Output of a DFT surrogate for materials that may not exist (not calculations):

ML-RPBE run on NbVO₅ (Cmcm), (110) surface plane finished: OH adsorption energy using the revised PBE functional of Hammer, Hansen and Nørskov = 2.10 eV
ML-RPBE run on Y2C3Se (C2/m), (001) surface finished: E_ads(H) from RPBE = 0.58 eV
ML-RPBE run on Co₄Pt₅ (I4/mmm), (213) surface plane finished: E_ads(O) from RPBE = 0.40 eV
ML-RPBE run on MgTm₂Se₄ (P2/m), (001) surface plane finished: OOH adsorption energy using the revised PBE functional of Hammer, Hansen and Nørskov = 3.64 eV
ML-r2SCAN meta-GGA run on LiTiCoSi (F4̄3m), (110) surface plane finished: E_ads of OOH (r2SCAN) = 1.61 eV
ML-RPBE run on Hf₈V₁₅W₈C₁₄N₂₀ (P3m1), (0001) surface plane finished: E_ads(H) from RPBE = -0.61 eV
ML-RPBE run on FeZnSb (F4̄3m), (110) surface plane finished: CO adsorption energy using the revised PBE functional of Hammer, Hansen and Nørskov = -1.20 eV
an ML model of the study of adsorption in HSE06+D4 (starting from r2SCAN's structures) run on iron monoboride (Cmcm), (111) surface plane finished: energy change on hydrogen adsorption using the HSE06 hybrid functional with Grimme's D4 dispersion = -0.45 eV
ML-RPBE run on Cu₂RuGe (Pmn2₁), (010) surface plane finished: E_ads(H) from RPBE = -0.31 eV
ML-r2SCAN meta-GGA run on Ta₁₄Co₈C (R3), (21̄1̄3) surface plane finished: E_ads of OH (r2SCAN) = -2.24 eV
ML-RPBE run on Cs₂Sr₄TiVS₉ (Cc), (010) surface plane finished: OH adsorption energy using the revised PBE functional of Hammer, Hansen and Nørskov = -0.66 eV
an ML model of the study of adsorption in HSE06 (starting from r2SCAN+rVV10's structures) run on BeAl₂SiP₄ (I4̄), (121) surface plane finished: adsorption energy E_ads of H₂O calculated with the HSE06 hybrid functional = -1.14 eV
an ML model of the study of adsorption in HSE06+D4 (starting from r2SCAN+rVV10's structures) run on Cu3BeS4 (I-42m), (114) surface finished: energy change on sulfur adsorption using the HSE06 hybrid functional with Grimme's D4 dispersion = 0.09 eV
an ML model of the study of adsorption in HSE06 (starting from r2SCAN's structures) run on CsKLu2W4O16 (P-1), (10-1) surface finished: adsorption energy E_ads of NH₃ calculated with the HSE06 hybrid functional = -1.02 eV
an ML model of the study of adsorption in HSE06 (starting from r2SCAN's structures) run on CoMnN₂ (R3̄m), (0001) surface plane finished: E_ads(N) from HSE06 = 1.07 eV
ML-r2SCAN meta-GGA run on CaPdP (P6₃/mmc), (101̄0) surface plane finished: DFT-r2SCAN adsorption energy of atomic sulfur = -1.81 eV
ML-r2SCAN meta-GGA run on Sn₃P₄ (P4̄3m), (100) surface plane finished: DFT-r2SCAN adsorption energy of atomic carbon = 3.87 eV
an ML model of the study of adsorption in HSE06 (starting from r2SCAN's structures) run on WAlSb (P3₂12), (21̄1̄1) surface plane finished: E_ads(H) from HSE06 = -0.87 eV
an ML model of the study of adsorption in HSE06+D4 (starting from r2SCAN's structures) run on Fe₉Si₅ (P6₃/m), (112̄3) surface plane finished: energy change on hydrogen adsorption using the HSE06 hybrid functional with Grimme's D4 dispersion = -0.91 eV
an ML model of the study of adsorption in HSE06 (starting from r2SCAN's structures) run on Mg₄RhPt (C2/m), (710) surface plane finished: E_ads(H) from HSE06 = -0.66 eV
ML-r2SCAN meta-GGA run on EuNa₄P₃ (P4/mmm), (102) surface plane finished: DFT-r2SCAN adsorption energy of atomic oxygen = -0.80 eV
ML-RPBE run on GdIrSi (P4/nmm), (001) surface finished: E_ads(O) from RPBE = -1.52 eV
ML-r2SCAN meta-GGA run on FeNi2C2 (Cmcm), (010) surface finished: DFT-r2SCAN adsorption energy of atomic fluorine = -0.49 eV
an ML model of the study of adsorption in HSE06 (starting from r2SCAN's structures) run on Pd₃RhTe₈ (C2/m), (001) surface plane finished: E_ads(H) from HSE06 = 0.23 eV
ML-RPBE run on Y₄CuAl₃ (P4/mmm), (001) surface plane finished: E_ads(O) from RPBE = -2.70 eV
ML-RPBE run on Zr₃Mn₁₈Al₁₉ (Cm), (010) surface plane finished: E_ads(O) from RPBE = -1.94 eV
ML-RPBE run on RhIn₆Sb₂ (P6̄2m), (112̄0) surface plane finished: CO adsorption energy using the revised PBE functional of Hammer, Hansen and Nørskov = -0.73 eV
ML-r2SCAN meta-GGA run on Ag₂GeSnSe₄ (Pc), (010) surface plane finished: DFT-r2SCAN adsorption energy of atomic nitrogen = 2.11 eV
ML-r2SCAN meta-GGA run on LaRu₂Sb (Fm3̄m), (110) surface plane finished: DFT-r2SCAN adsorption energy of atomic hydrogen = -0.89 eV
ML-r2SCAN meta-GGA run on Mn₁₂Cu₅ (R32), (0001) surface plane finished: DFT-r2SCAN adsorption energy of atomic nitrogen = -1.39 eV
ML-RPBE run on Co₅Au₄ (I4/mmm), (301) surface plane finished: CO adsorption energy using the revised PBE functional of Hammer, Hansen and Nørskov = -1.05 eV
an ML model of the study of adsorption in HSE06+D4 (starting from r2SCAN+rVV10's structures) run on Er4Ga3Cu12S27 (P63mc), (21-30) surface finished: HSE06-D4 adsorption energy of CO = -0.88 eV